Estimates, from a fitted model

Columns: ML-estimated thermal conductivity [W m⁻¹ K⁻¹]; ML-estimated coefficient of linear thermal expansion [10⁻⁶/K]; ML-estimated modulus of compression [GPa]; ML-estimated melting point [kelvins]
TiFeP₂: 11.0 11.3 150 1700
Ca₃BCl₉(H₂O): 0.82 25.2 24.7 640
Cu₀.₈₈Tl₀.₁In₀.₉₄Ga₀.₀₆Te₂: 1.98 9.6 37.9 1000
BiI₀.₂Cl₀.₈: 0.68 25.9 24.1 630
Cu0.68Ag0.3In0.5Al0.5Te2 (I-42d): 1.42 8.7 45.0 1100
SnSi₇: 21.1 3.6 88 1300
Sr₃Al₂GaP₅: 2.21 10.8 59 1700
AsSiSe₃: 1.65 17.2 22.1 740